Machine-learning estimates for real and hypothetical materials

Tl4Li3MgSbTe3 (P-1) by ML-HSE06+D3 -> formation energy -0.59 eV per atom
BaSF6 (01-12) (R-3m), from the bulk band edges by ML-r2SCAN meta-GGA -> ionization energy 6.93 eV
Pm-3m Ca3SnO(110) on F-43m ScCoBi(110) by ML-r2SCAN+rVV10 with HSE06 band edges -> valence offset (film less substrate) 0.64 eV
PdBi2/ML PdS2 junction by ML-r2SCAN+rVV10 with HSE06 band edges (remark: this method failed a lab check) -> electron barrier 0.40 eV
W(110)/Ca-terminated CaTiO3(010) (orthorhombic perovskite structure) by ML-r2SCAN+rVV10 (remark: this method failed a lab check) -> work of separation 1.45 J/m²
NiAl(110)/Ga2O3(11−20) (corundum structure) by ML-r2SCAN+rVV10 with HSE06 band edges -> electron barrier 0.46 eV
copper magnesium tin telluride (Cu2MgSnTe4) (I-42m), In-for-Sn substitution (In_Sn) by ML-r2SCAN+rVV10 with HSE06 band edges (remark: further charges may be stable) -> transition level above valence band (+1/0) 0.01 eV
InGaAs2 channel with an a-P0.6Hf0.4O1.67N0.42 dielectric by ML-r2SCAN with hybrid band edges (remark: a learned potential made the glass; this method failed a lab check) -> electron barrier 3.83 eV
neodymium tin sulfide (Nd5Sn2S2) (R-3m) by ML-r2SCAN meta-GGA -> formation energy -1.43 eV per atom
zirconium nickel osmium antimonide (Zr2NiOsSb2) (P-4m2) by ML-optB86b-vdW -> formation energy -0.71 eV per atom
In(101)/LiYF4(101) (scheelite structure) by ML-r2SCAN+rVV10 with HSE06 band edges -> electron barrier 3.64 eV
Yb contact on 3C-SiC(110) by ML-r2SCAN meta-GGA -> interface energy 1.30 J/m²
Sr2La2Y2Hf2PoO14 (P21) by ML-r2SCAN meta-GGA -> predicted band gap 3.51 eV
beryllium aluminum telluride (Be3Al2Te6) (R3) by ML-HSEsol (remark: without LO-TO splitting) -> highest zone-center phonon 499 cm⁻¹
Cmcm LaRh(001) on Cm AlGa3N4(010) [wurtzite (11-20)] by ML-r2SCAN+rVV10 with HSE06 band edges (remark: this method failed a lab check) -> electron barrier 1.52 eV
Ge–Te–S glass (9 at.% Ge, 71 at.% Te and 20 at.% S) by ML-r2SCAN+rVV10 (remark: a learned potential made the glass) -> formation energy 0.06 eV/atom
As–P–Se glass (46 at.% As, 25 at.% P and 29 at.% Se) by ML-r2SCAN meta-GGA (remark: a learned potential made the glass) -> static dielectric constant 13.4
SrNbO2N (strontium niobium oxynitride) (I4cm), (310)-oriented surface by ML-r2SCAN meta-GGA -> ionization energy 5.08 eV
MgGeN2(100)/ZnPdF6(01-12) interface by ML-r2SCAN+rVV10 (remark: this method failed a lab check) -> work of separation 2.34 J/m²
Sr2(CN2)Br2 (P-3m1) by ML-r2SCAN meta-GGA -> electronic permittivity 2.90
KNaSnSi4O10 (P-1) by ML-r2SCAN+U -> bulk modulus 44.2 GPa
magnesium indium telluride (Mg5In2Te2) (Cmce) by ML-r2SCAN meta-GGA -> shear modulus 16.9 GPa
ZrC(100)/ML WSSe (S side down) junction by ML-r2SCAN+rVV10 -> unrelaxed work of separation 0.54 J/m²
Fe-Co-Ni compound FeCo2Ni (I-4m2), (116)-oriented surface by ML-r2SCAN+rVV10 -> work function 4.80 eV
BeTl2As2I2 (Pmn21) by ML-r2SCAN+rVV10 -> bulk modulus 23.8 GPa
LuNbO4 (P2/c), Pm on Lu's site, in the growth that favours it most by ML-r2SCAN with HSE06 band edges (remark: further charges may be stable) -> formation energy with Fermi level in mid gap 0.17 eV
NaBr(100) with a LiZnP(110) overlayer by ML-r2SCAN+rVV10 with HSE06 band edges -> valence offset (film less substrate) 3.10 eV
junction between InGaAs (68.75% In) and AlGaAs (43.75% Al), coherently strained to (001)-oriented InP by ML-HSE06 + spin-orbit coupling (remark: this method failed a lab check) -> hole barrier from the first layer into the second 0.12 eV
Si5H7Cl3Ge3 (P21/c) by ML-r2SCAN+rVV10 -> hole mass 1.30 m_e
amorphous Hf14Se39Te34S13 by ML-r2SCAN+rVV10 (remark: a learned potential made the glass) -> Young's modulus 22.3 GPa
amorphous SiO2/HfO2 with an oxide layer of 50% Ce and 50% Ca, at 10.9×10¹⁴ cations/cm² by ML-r2SCAN meta-GGA (remark: a learned potential made the glass; this method failed a lab check; the HfO2 is largely crystalline) -> threshold shift -0.633 V
Ba3Zn4Ga8Ag6 (P-3) by ML-r2SCAN meta-GGA -> shear modulus 20.9 GPa